Estimates, from a fitted model

For each compound: ML-estimated resistivity [μΩ·cm]; ML-estimated thermal conductivity [W m⁻¹ K⁻¹]; ML-estimated atomic volume [Å³ per atom]
Y3PtO (yttrium platinum oxide) | 66 13 20.2
Y2HoIn2 | 85 10 27.8
GdIrPt3 intermetallic | 60 14 16.98
Sr3Pd4Sn13 intermetallic | 51 16 24.6
Nd8Sn3O8 (neodymium tin oxide) | 165 5.8 20.9
Tm0.95La0.05 intermetallic | 87 10 30.4
Cu2Pt2Bi intermetallic | 32.5 24 16.17
GdAg2P2 | 57 9 19.26
Zr2AsAuS2 | 220 3.0 19.30
ScNi3Si | 90 12 12.88
La3AuC (lanthanum gold carbide) | 125 5.9 27.1
Al2Cr3C (aluminum chromium carbide) | 276 6.3 11.67
Cu5Sb3 | 18.6 41 17.12
ErSiRh2C | 69 15 14.42
CaPSc | 71 7.3 23.1
Tm2Hf17 | 55 16 23.0
La0.5Ca0.5B6 | 21.2 40 9.80
NaNi2S2 (sodium nickel sulfide) | 137 7.2 16.11
Er(RhGe)2 | 48.5 19 17.06
CeGa3Se | 64 13 21.4
cubic Ta0.05Mo0.95 intermetallic [#229] | 6.7 120 15.57
hexagonal Ni2Pt intermetallic [#194] | 10.1 76 12.45
Ga3Sn intermetallic | 15.9 48 21.2
CsPt5 intermetallic | 43.2 18 19.44